- CdH11C4O8 [No. 2]: ML-r2SCAN+rVV10 hole mass 8.4 m_e
- SrCaZnTe3 [No. 63]: ML-r2SCAN+rVV10 hole mass 0.62 m_e
- ordered Mg0.25Zn0.75Se [No. 215]: ML-r2SCAN, averaged at 300 K, over all directions mean hole mass 0.82 mₑ
- ordered GaAgTe1.5Se0.25S0.25 [No. 46]: ML-r2SCAN+rVV10 hole mass 0.52 m_e
- Al2O2Se [No. 164]: ML-r²SCAN hole mass 0.91 m_e
- ordered K2.5Na2.5In3Bi2O10 [No. 8]: ML-r²SCAN hole mass 2.60 m_e
- Pb5GeBr12 [No. 12]: ML-r2SCAN+rVV10 hole mass 2.59 m_e
- C4H12O3Si [No. 14]: ML-r2SCAN+rVV10 hole mass 12.1 m_e
- ordered Cd0.25Mg0.75S [No. 160]: ML-r²SCAN hole mass 1.45 m_e
- Na7NiMoF13 [No. 12]: ML-r2SCAN+U hole mass 29.6 m_e
- ZrTa2O7 [No. 15]: ML-r2SCAN+rVV10 hole mass 3.3 m_e
- ordered KTa0.5Nb0.5Te2 [No. 187]: ML-r²SCAN hole mass 0.92 m_e